Compound & Functional & Remark & ΔE_form [eV/atom] \\
\hline
Si65S35 glass & ML-r2SCAN+D3 & a learned potential made the glass & -0.36 \\
S45Ge34Ga17Sb4 glass & ML-r2SCAN+D3 & a learned potential made the glass & -0.28 \\
amorphous Ti40Si36Al24 oxide & ML-r2SCAN & a learned potential made the glass & -3.00 \\
Ge43Te27S12Sb9As9 glass & ML-r2SCAN+D3 & a learned potential made the glass & 0.03 \\
Ge54Te46 glass & ML-r2SCAN+D3 & a learned potential made the glass & 0.06 \\
Tl26S25Te21Ge17Se11 glass & ML-r2SCAN+D3 & a learned potential made the glass & -0.30 \\
Ga0.88Al0.12O1.13N0.25 glass & ML-r2SCAN & a learned potential made the glass & -2.04 \\
amorphous Si94Fe4Ta2 oxynitride with 31% N & ML-r2SCAN & a learned potential made the glass & -2.21 \\
As85Se15 glass & ML-r2SCAN+D3 & a learned potential made the glass & 0.08 \\
Se60Sb25Ge15 glass & ML-r2SCAN+D3 & a learned potential made the glass & -0.18 \\
Ta2O5-Al2O3-La2O3 glass (30 mol% Al2O3 and 26 mol% La2O3, balance Ta2O5) & ML-r2SCAN & a learned potential made the glass & -3.23 \\
amorphous Mg47Si35Y18 oxynitride with 40% N & ML-r2SCAN & a learned potential made the glass & -2.31 \\
Se49Te22Ge21Sb8 glass & ML-r2SCAN+D3 & a learned potential made the glass & -0.10 \\
Se47Te40Si13 glass & ML-r2SCAN+D3 & a learned potential made the glass & -0.07 \\
Al2O3-SrO-SiO2 glass (36 mol% SrO and 20.1 mol% SiO2, balance Al2O3) & ML-r2SCAN & a learned potential made the glass & -3.17 \\
amorphous Ge76Al24 oxide & ML-r2SCAN & a learned potential made the glass & -2.32 \\